BaHgSe(001) surface (P4/nmm)
functional: ML-r2SCAN
surface energy: 0.2 J/m2

Na$_{2}$ZnF$_{4}$(101) surface (Pbam)
functional: ML-r2SCAN
surface energy: 0.5 J/m2

Mn$_{2}$CoPt$_{9}$(001) surface (P4/mmm)
functional: ML-r2SCAN
surface energy: 2.1 J/m2

SrRh2Sb2 (P4/nmm), (100) surface
functional: ML-r2SCAN
surface energy: 0.8 J/m2